Surrogate-model predictions

* orthorhombic nickel monosilicide (011)/tetragonal diiron boride (101) interface: ML-estimated r2SCAN+rVV10 work of separation 4.19 J/m²